{"formula": "amorphous tantalum aluminum titanium oxynitride (Ta0.61Al0.33Ti0.06O1.184N0.637)", "xc": "ML-HSE", "remark": "a learned potential made the glass", "predicted gap with tail states [eV]": 3.28}
{"formula": "amorphous Se0.79Si0.08Ga0.07Ge0.06", "xc": "ML-r²SCAN+D3", "remark": "a learned potential made the glass", "predicted gap without tail states [eV]": 1.62}
{"formula": "amorphous zinc magnesium oxynitride (Zn0.77Mg0.23O0.727N0.182)", "xc": "ML-HSE", "remark": "a learned potential made the glass", "predicted gap with tail states [eV]": 2.91}
{"formula": "amorphous Se0.59Te0.41", "xc": "ML-HSE", "remark": "a learned potential made the glass", "predicted gap without tail states [eV]": 1.45}